Machine-learning estimates, not calculations

Within ML-predicted HSE, I on O's site next to Sr on Si's site in α-quartz SiO2 (space group P3221) is found to have a binding energy (positive if they attract) (between neutral defects) of 6.99 eV.